Estimates from a network trained on simulations for materials that may not exist (not calculations).

We ran ML-r2SCAN on monoclinic thallium bismuth sulfide (No. 15) and found that its electronic permittivity by r2SCAN is 9.9.
We ran ML-HSE06 on orthorhombic KSnBiCl6 (No. 26) and found that its predicted band gap is 3.47 eV.
We ran ML-vdW-DF3-opt2 on trigonal Mg2In2Se4S (No. 164) and found that its predicted band gap is 0.53 eV.
We ran ML-HSE06 + spin-orbit coupling on the Ge0.96875Si0.03125–InP0.3125As0.6875 heterointerface, coherently strained to (001)-oriented GaSb (remark: this method failed a lab check) and found that its electron barrier from the first layer into the second is 0.06 eV.